Surrogate-model predictions

Calculations on a film of MgO(100) [Fm$\bar{3}$m] on Ca$_{4}$Al$_{6}$O$_{13}$(100) [I$\bar{4}$3m] with estimated r2SCAN+rVV10 yield a W$_{sep}$ of 0.78 J m-2.
Calculations on a film of ScB$_{2}$(11$\bar{2}$0) [P6/mmm] on BiOI(001) [P4/nmm] with estimated r2SCAN+rVV10 (remark: this method failed a lab check: work of separation) yield a W$_{sep}$ of 0.53 J m-2.
With estimated r2SCAN+rVV10, we obtain for a film of Nb$_{2}$Se$_{3}$(10$\bar{1}$) [P2$_{1}$/m] on CdAs$_{2}$O$_{6}$(10$\bar{1}$0) [P$\bar{3}$1m] (remark: this method failed a lab check: work of separation) a W$_{sep}$ of 0.72 J m-2.
Calculations on a film of C(0001) [P6$_{3}$/mmc] on Nb$_{5}$B$_{6}$(010) [Cmmm] with estimated r2SCAN+rVV10 yield a W$_{sep}$ of 1.6 J m-2.
Calculations on a film of Cu(100) [Fm$\bar{3}$m] on Cu$_{2}$CdSiS$_{4}$(110) [Pmn2$_{1}$] with estimated r2SCAN+rVV10 (remark: this method failed a lab check: work of separation) yield a W$_{sep}$ of 1.08 J m-2.
With estimated r2SCAN+rVV10, we obtain for a film of Ir(111) [Fm$\bar{3}$m] on Co$_{2}$MnGe(111) [Fm$\bar{3}$m] a W$_{sep}$ of 4.99 J m-2.
Calculations on Sr(001) on TaN-ended TaN(10−11) (tungsten carbide structure) with estimated r2SCAN+rVV10 (remark: this method has passed no lab check, and failed one on pairs that react) yield a W$_{sep}$ of 1.96 J m-2.
Calculations on P21/m Nb2Se3(10-1) on I41/amd WB(001) with estimated r2SCAN+rVV10 yield a W$_{sep}$ of 1.06 J m-2.
Calculations on the BaNiO₃(101̄0) (P6₃/mmc)/LiC(011) (Immm) interface with estimated r2SCAN+rVV10 yield a W$_{sep}$ of 0.6 J m-2.
With estimated r2SCAN+rVV10, we obtain for a film of NbTe$_{2}$(10$\bar{1}$) [C2/m] on CaMg$_{2}$Sb$_{2}$(10$\bar{1}$1) [P$\bar{3}$m1] (remark: this method failed a lab check: work of separation) a W$_{sep}$ of 0.33 J m-2.
With estimated r2SCAN+rVV10, we obtain for Fm-3m Cu(111) on Pm-3n Nb3Sn(111) a W$_{sep}$ of 3.21 J m-2.
With estimated r2SCAN+rVV10, we obtain for a film of ScSi(001) [Cmcm] on AlTi$_{4}$N$_{3}$(0001) [P6$_{3}$/mmc] a W$_{sep}$ of 3.39 J m-2.
Calculations on Ce(111)/ZrN(001) (rock salt type) with estimated r2SCAN+rVV10 (remark: this method has passed no lab check, and failed one on pairs that react) yield a W$_{sep}$ of 2.39 J m-2.
With estimated r2SCAN+rVV10, we obtain for a film of ErAs(100) [Fm$\bar{3}$m] on LaLuO$_{3}$(001) [Pnma] (remark: this method failed a lab check: work of separation) a W$_{sep}$ of 1.17 J m-2.
With estimated r2SCAN+rVV10, we obtain for a film of Pd$_{3}$B(010) [Pnma] on Si(110) [Fd$\bar{3}$m] (remark: this method failed a lab check: work of separation) a W$_{sep}$ of 3.2 J m-2.
Calculations on a film of ZrPtGe(100) [Pnma] on BeTe(110) [F$\bar{4}$3m] with estimated r2SCAN+rVV10 (remark: this method failed a lab check: work of separation) yield a W$_{sep}$ of 1.79 J m-2.
Calculations on a film of BN(111)A [F$\bar{4}$3m] on IrF$_{3}$(0001) [R$\bar{3}$c] with estimated r2SCAN+rVV10 yield a W$_{sep}$ of 3.36 J m-2.
With estimated r2SCAN+rVV10, we obtain for Pm-3m HfRu(110) on Fm-3m ThO2(110) (remark: this method failed a lab check: work of separation) a W$_{sep}$ of 1.57 J m-2.
With estimated r2SCAN+rVV10, we obtain for a film of Ge(100) [Fd$\bar{3}$m] on Cu$_{2}$ZnGeTe$_{4}$(100) [I$\bar{4}$] a W$_{sep}$ of 1.09 J m-2.
Calculations on a film of ZnSe$_{2}$(110) [Pa$\bar{3}$] on Zn$_{2}$SnO$_{4}$(100) [Imma] [spinel (110)] with estimated r2SCAN+rVV10 yield a W$_{sep}$ of 1.21 J m-2.
Calculations on a film of SiC$_{2}$N$_{4}$(110) [Pn$\bar{3}$m] on AgInTe$_{2}$(110) [I$\bar{4}$2d] with estimated r2SCAN+rVV10 yield a W$_{sep}$ of 0.29 J m-2.
With estimated r2SCAN+rVV10, we obtain for a film of LaRu$_{2}$(100) [Fd$\bar{3}$m] on Mo(111) [Im$\bar{3}$m] a W$_{sep}$ of 4.43 J m-2.
With estimated r2SCAN+rVV10, we obtain for a film of NbB$_{2}$(0001) [P6/mmm] on ScSe(100) [Fm$\bar{3}$m] a W$_{sep}$ of 2.82 J m-2.
With estimated r2SCAN+rVV10, we obtain for a film of YbIn(110) [Pm$\bar{3}$m] on BaMoO$_{4}$(101) [I4$_{1}$/a] (remark: this method failed a lab check: work of separation) a W$_{sep}$ of 1.13 J m-2.